ML estimates for known or invented materials

Task: estimate the ML-r²SCAN with HSE06 band edges result for interstitial H in Y6MoO12 (R-3) (remark: further charges may be stable).
Answer: transition level ε(+1/0) measured from the VBM 2.79 eV

Q: What does ML-r2SCAN give for the (20-1) face of CrNi₂Ir (C2/m, #12)?
A: The work function Φ is 4.49 eV.